Within ML-r2SCAN+D4, a (001)-oriented surface of triclinic Bi2Cs6F18Rb in #2 is found to have an ionization potential of 6.96 eV. Pd5B2 on F-terminated diamond(001) was studied in ML-r2SCAN, where its specific interface energy γi equals -2.72 J/m^2. Va_H in triclinic C2H18F6N8O2Si in #2 was studied in ML-r2SCAN with HSE06 band edges (remark: further charges may be stable), where its E(0/-1) - E_VBM equals 2.54 eV. Within ML-r2SCAN+rVV10 with HSE06 band edges, a film of TiW(111) [bcc (111)] on Ca2SiO4(100), coincidence cell 2 (remark: this method failed a lab check) is found to have a Schottky barrier Φn of 1.28 eV. amorphous Si83Sr9Hf8 oxide was studied in an ML model of a learned potential, where its specific mass equals 2.76 g/cm3. Within ML-r2SCAN+rVV10, amorphous Zr46Sr31Hf23 oxynitride with 30% N (remark: a learned potential made the glass) is found to have a Young's modulus of elasticity of 103 GPa. O_i in triclinic Al3BHfO11Sr3 in #1 was studied in ML-r2SCAN with HSE06 band edges (remark: further charges may be stable), where its E(0/-1) - E_VBM equals 2.22 eV. NiMoPd4 in Pmmm was studied in ML-r2SCAN, where its formation energy equals -0.03 eV atom⁻¹.